{"formula": "RbLa3SiS7", "sg": "P63", "xc": "ML-r2SCAN", "electron band mass [m₀]": 1.2}
{"formula": "FrH3", "sg": "Cmcm", "xc": "ML-r2SCAN", "electron band mass [m₀]": 0.7}
{"formula": "RbLi2BiCl6", "sg": "R-3", "xc": "ML-r2SCAN+rVV10", "electron band mass [m₀]": 1.6}
{"formula": "TlH2AsO4·H2O", "sg": "P21/m", "xc": "ML-r2SCAN+rVV10", "electron band mass [m₀]": 0.9}
{"formula": "Rb11BiSe4Br2Cl4", "sg": "P21/m", "xc": "ML-r2SCAN+rVV10", "electron band mass [m₀]": 1.3}
{"formula": "ScIn7Sb3P5", "sg": "C2", "xc": "ML-r2SCAN+rVV10", "electron band mass [m₀]": 0.10}
{"formula": "Nb9PoBr3Cl25", "sg": "P2221", "xc": "ML-r2SCAN+rVV10", "electron band mass [m₀]": 15}
{"formula": "Ba3ZnRu2O9", "sg": "C2", "xc": "ML-r2SCAN+U", "electron band mass [m₀]": 7}
{"formula": "Li2CaP2Cr6·8H2O", "sg": "C2/c", "xc": "ML-r2SCAN+rVV10", "electron band mass [m₀]": 5}
{"formula": "Li2MnSnS4", "sg": "P-42m", "xc": "ML-r2SCAN", "electron band mass [m₀]": 0.6}
{"formula": "Tl2MnZr2S6", "sg": "C2/m", "xc": "ML-r2SCAN+rVV10", "electron band mass [m₀]": 1.0}
{"formula": "NiGaGeF6", "sg": "P3m1", "xc": "ML-r2SCAN+rVV10", "electron band mass [m₀]": 6}
{"formula": "SrAc2H8", "sg": "Immm", "xc": "ML-r2SCAN", "electron band mass [m₀]": 0.8}
{"formula": "C6H2O2N2Cl2", "sg": "P-1", "xc": "ML-r2SCAN+rVV10", "electron band mass [m₀]": 4}
{"formula": "SrBi2O3(TeO3)", "sg": "R3", "xc": "ML-r2SCAN", "electron band mass [m₀]": 1.1}
{"formula": "NaLiPbO3", "sg": "C2/m", "xc": "ML-r2SCAN", "electron band mass [m₀]": 0.4}
{"formula": "Cs2PdPbI4Cl4", "sg": "I4/mmm", "xc": "ML-r2SCAN+rVV10", "electron band mass [m₀]": 0.4}
{"formula": "NaAsP2O8", "sg": "C2/m", "xc": "ML-r2SCAN", "electron band mass [m₀]": 1.1}
{"formula": "In2Ti4O9", "sg": "P-1", "xc": "ML-r2SCAN+rVV10", "electron band mass [m₀]": 2.7}
{"formula": "Cs4Rb2Zn2O5", "sg": "C2/m", "xc": "ML-r2SCAN", "electron band mass [m₀]": 0.4}
{"formula": "LiPtF4", "sg": "P32", "xc": "ML-r2SCAN+U", "electron band mass [m₀]": 6}
{"formula": "TiOsI6F2", "sg": "Pnma", "xc": "ML-r2SCAN+rVV10", "electron band mass [m₀]": 6}
{"formula": "Cd4Hf3O10", "sg": "I4/mmm", "xc": "ML-r2SCAN, without spin-orbit coupling, over all directions", "electron band mass [m₀]": 0.3}
{"formula": "C4H10BaN2O10", "sg": "C2/c", "xc": "ML-r2SCAN+rVV10", "electron band mass [m₀]": 10}